BaSrGa in C2/m, (100) surface | ML-r2SCAN | specific surface energy 0.3 J/m2
CaHfO3/BaZrO3 on Ba0.5Sr0.5TiO3(001) | an ML model of a dielectric-dependent hybrid + SOC (remark: this method failed a lab check) | VBO (CaHfO3 − BaZrO3) -0.1 eV
rhombohedral Mn23Al15Co26(11-23) in #166 | ML-r2SCAN | specific surface energy 2.3 J/m2
orthorhombic Y2TiN2 in #35 | ML-r2SCAN | estimated E_gap 0.0 eV
tetragonal KNaSe in #129 | ML-r²SCAN and r²SCAN+rVV10 | ε(0) 7
amorphous aluminum bismuth oxide (Bi/(Al+Bi) = 0.18) | ML-r²SCAN+rVV10 (remark: a learned potential made the glass) | elastic modulus (E) 124 GPa
monoclinic C19H13BrO2 in #4 | ML-r²SCAN+rVV10 | electron effective mass m* 7 m0
triclinic C9H10ClNO in #2 | ML-r²SCAN+rVV10 | shear modulus 6 GPa
Ca5Th2As6 in Pbam, (100) surface | ML-r2SCAN | valence band maximum below the vacuum level 3.5 eV
amorphous Ge21Si8P5Se66 | ML-r²SCAN+rVV10 (remark: a learned potential made the glass) | formation energy -0.2 eV/atom
cubic FeCo3As9Pd3 in #221, As_Pd–Pd_As double antisite, charge: 0 | ML-r2SCAN | E_f (close antisite pair) 1.9 eV
β-Al1.25In0.5Ga0.25O3/β-AlIn0.5Ga0.5O3 heterojunction (substrate: β-Ga2O3(010)) | an ML model of a dielectric-dependent hybrid + SOC (remark: this method failed a lab check) | CBO (β-AlIn0.5Ga0.5O3 − β-Al1.25In0.5Ga0.25O3) -0.4 eV
ScNi2Ga on Cd2SeTe(110) | ML-r2SCAN | interface energy per unit area -0.2 J/m2
NaCl(001) with a Ni(111) overlayer | ML-r²SCAN+rVV10 with HSE06 band edges | n-type Schottky barrier height 2.7 eV
trigonal SrRhOsO6(11-22) in #149 | ML-r2SCAN | valence band maximum below the vacuum level 5.3 eV
La0.5Y0.5Al0.25In0.75O3/Y0.5Bi0.5ScO3 heterojunction (substrate: GdScO3(001)) | an ML model of a dielectric-dependent hybrid + SOC (remark: this method failed a lab check) | CBO (Y0.5Bi0.5ScO3 − La0.5Y0.5Al0.25In0.75O3) -0.4 eV
trigonal GeSbAsO6 in #143 | ML-r2SCAN | high-frequency dielectric constant ε_∞ 4.2
tetragonal RhSbP(101) in #131 | ML-r2SCAN | r2SCAN E_ad(CO) -1.5 eV
orthorhombic TaI2Cl2 in #71, H interstitial defect (H(i)) | ML-HSE06 (remark: further charges may be stable) | donor level (+/0) above E_v 1.2 eV
hexagonal SnNb2O7 in #176 | ML-r²SCAN+rVV10 | shear modulus 21 GPa
Pb(111) on Mo2N(001) (anti-anatase structure) | ML-r²SCAN+rVV10 (remark: this method failed a lab check) | separation work 1.7 J/m2
monoclinic CaBi2O4 in #12 | ML-r²SCAN+rVV10 (remark: without LO-TO splitting) | top zone-centre optical mode 580 cm^-1
Pd(NO3)2 in P21/c, C on O's site | ML-r²SCAN+rVV10 with HSE06 band edges (remark: further charges may be stable) | acceptor level (0/-) above E_v 2.2 eV
amorphous silicon yttrium aluminum titanium oxynitride (Si0.55Y0.22Al0.2Ti0.03O1.09N0.467) | an ML model of a learned potential | specific mass 3.4 g/cc